A fitted model's guesses.

With an ML model of a learned potential, we obtain for amorphous Si₀.₅Y₀.₂₆Sc₀.₁₈Al₀.₀₆Ox a density of 3.37 g/cm³.
With an ML model of a learned potential, we obtain for amorphous Si-Al-Ta-O-N (cation ratio Si:Al:Ta = 46:45:9, N/(N+O) = 0.34) a density of 3.42 g/cm³.
Calculations on amorphous Sb45Mg43La12 oxynitride with 8% N with an ML model of a learned potential yield a density of 4.62 g/cm³.
Calculations on amorphous Ge–Si–Te (13 at.% Ge, 25 at.% Si and 62 at.% Te) with an ML model of a learned potential yield a density of 4.49 g/cm³.